Machine-learning estimates, not calculations

crystal; functional; remark; result
Pm-3m ScRh3(100) on P-421m BaTe3(001); estimated r2SCAN+rVV10; this method failed a lab check: work of separation; separation work 2.5 J m⁻²
orthorhombic Ir₂Si(001) covered by B2 ThTe(110); estimated r2SCAN+rVV10; -; separation work 3.62 J m⁻²
rhombohedral NaLuS₂(101̄4) covered by fcc Cu(110); estimated r2SCAN+rVV10; this method failed a lab check: work of separation; separation work 1.13 J m⁻²
rhombohedral Ni₃C(101̄4) covered by cubic HfW₂(111); estimated r2SCAN+rVV10; -; separation work 5.58 J m⁻²
rhombohedral ZnSnF₆(011̄2) covered by tetragonal Hf₅Te₄(110); estimated r2SCAN+rVV10; this method failed a lab check: work of separation; separation work 0.78 J m⁻²
cubic GaP(110) covered by orthorhombic BaB₂Se₆(001); estimated r2SCAN+rVV10; -; separation work 0.27 J m⁻²
tetragonal Bi₂O₂Te(101) covered by orthorhombic GeSe(100); estimated r2SCAN+rVV10; -; separation work 0.42 J m⁻²
hexagonal Co(0001) covered by tetragonal Ti₃Ge(101); estimated r2SCAN+rVV10; -; separation work 3.93 J m⁻²
monoclinic CuNbO₃(110) covered by pyrite-type PdSb₂(100); estimated r2SCAN+rVV10; this method failed a lab check: work of separation; separation work 0.65 J m⁻²
R-3m Sb(01-15) on I-4 Ni3P(101); estimated r2SCAN+rVV10; -; separation work 1.89 J m⁻²
rhombohedral RbLaO₂(0001) covered by cubic Sc₃InN(111); estimated r2SCAN+rVV10; this method failed a lab check: work of separation; separation work 0.41 J m⁻²
cubic ZnGa₂O₄(110) covered by hexagonal SrP(101̄0); estimated r2SCAN+rVV10; -; separation work 1.93 J m⁻²
Fm-3m Ag(100) on P63mc AlN(10-10); estimated r2SCAN+rVV10; this method failed a lab check: work of separation; separation work 1.47 J m⁻²
orthorhombic SrCaSi(001) covered by hexagonal Re(0001); estimated r2SCAN+rVV10; this method failed a lab check: work of separation; separation work 2.43 J m⁻²
pyrochlore La₂Sn₂O₇(100) covered by face-centered cubic Pt(100); estimated r2SCAN+rVV10; this method failed a lab check: work of separation; separation work 1.37 J m⁻²
P4/mmm K2PtCl4(001) on R-3m BaSiF6(10-10); estimated r2SCAN+rVV10; -; separation work 0.46 J m⁻²
cubic CoSi₂(110) covered by inverse perovskite Ti₃InN(110); estimated r2SCAN+rVV10; -; separation work 4.07 J m⁻²
γ-Li₃PO₄(100) covered by orthorhombic SrCaSi(101); estimated r2SCAN+rVV10; -; separation work 0.82 J m⁻²
Cmcm Fe3Al2Si4(001) on I4/m Nb4N5(100); estimated r2SCAN+rVV10; -; separation work 2.66 J m⁻²
film of Rh(001) on C-terminated W₂C(110); estimated r2SCAN+rVV10; this method has passed no lab check, and failed one on pairs that react; ideal work of separation (W_sep) 4.32 J m⁻²
spinel MgSc₂S₄(100) covered by hexagonal TlInS₂(101̄0); estimated r2SCAN+rVV10; -; separation work 0.63 J m⁻²
rhombohedral KHoS₂(101̄4) covered by B1 MgO(100); estimated r2SCAN+rVV10; -; separation work 0.55 J m⁻²
CrB-type TaB(111) covered by tetragonal Hf₃Si₂(100); estimated r2SCAN+rVV10; -; separation work 3.92 J m⁻²
tetragonal Bi₂O₂Se(103) covered by cubic TiCoSb(110); estimated r2SCAN+rVV10; -; separation work 1.78 J m⁻²